formula	functional	valence band step from the substrate to the film [eV]
Ca₄Bi₂O(001) (I4/mmm) on ZnGeN₂(010) (Pna2₁)	ML-r²SCAN+rVV10 with HSE06 band edges	2.48